# Machine-learning estimates for possibly hypothetical materials

Within ML-RPBE, Sc3InO (100) (space group Pm-3m, cubic) is found to have an adsorption energy of N by RPBE of -3.27 eV.
Within ML-r2SCAN+rVV10, MgZnGe2Te4 (space group P-1, triclinic) is found to have a shear modulus of 19.7 GPa.
Within ML-r²SCAN, Ru3Ge2 (space group Pnma, orthorhombic) is found to have a bulk modulus of 230 GPa.
Within ML-r2SCAN+rVV10, Cu (111) deposited on Zr-ended Zr2SnC (0001) (remark: this method failed a lab check) is found to have a work of separation of 3.91 J/m².
A dilute W dopant in Ni (space group Fm-3m, cubic) was studied in ML-r²SCAN, where its heat of solution from its element equals -0.06 eV.
MgZnBe2O4 (space group Pc, monoclinic) was studied in ML-r²SCAN, where its hole mass equals 2.54 m_e.
the LuBr(OH)2 bilayer (space group No. 62) was studied in ML-r2SCAN+rVV10 (remark: this method failed a lab check), where its work of separation equals 0.747 J/m².
B2LaBiO6 (space group P2_1/c, monoclinic) was studied in ML-HSE06, where its electronic permittivity equals 3.91.